Estimates, from a fitted model

ML-estimated band gap [electron volts]
Gd2NH3 = 1.6
cubic Cu3NbS2.7Se1.3 (P-43m) = 2.3
orthorhombic Mg0.68Mn0.32SiN2 (Pna2_1) = 4.2
Ba6HgO17P4 = 3.9
AlSb0.88As0.12 = 1.6
LiScI4O12 = 4.4
CaVSNO5 = 3.1
RuCuO3 = 0.42
HgSb6I4O8 = 2.3
Tl2Ga6InCrSe13 = 1.9
Na0.27Ti0.73O2 = 3.2
Tl4SrSe3 = 1.1
CaFe1.96Ru0.04As2 = 0.32
Sb2Se2.82S0.18 = 1.2
Al1.84Ga0.16O3 = 8.1
S3Fe2 = 0.8
Cs2I6Se = 1.3
CaHo2TeO6 = 4.0
Bi4MgSe7 = 0.51
cubic Ni0.0048Pd0.0912N0.882Sn0.022 (Fd-3m) = 2.7
La3LuO6 = 5.2
K4Zn4Si19 = 1.0
RbInSe3O8 = 4.5
BaPd3O4 = 0.41
SbCrTe3 = 0.08
Mg2AgCu3S5 = 1.7
NaSc(TeO3)2 = 4.2
AlCu0.2Sb0.8Se2 (I-42d) = 1.3
Ba2DyInS5 = 2.9
Hg3S2IF = 2.4
KGaSnS4 = 2.8
SrN2·H2O = 3.5